Neural-network predictions for materials that may not exist (not first-principles results).

When orthorhombic Ag2BaSnSe4(010)/rhombohedral SrCN2(01-12) is calculated with ML-r²SCAN+rVV10 with HSE06 band edges, the valence offset (film less substrate) is 1.3 eV.
We ran ML-r²SCAN+rVV10 with HSE06 band edges on rhombohedral RbLaO2(10-14)/cubic InP(111)B and found that its valence offset (film less substrate) is -1.6 eV.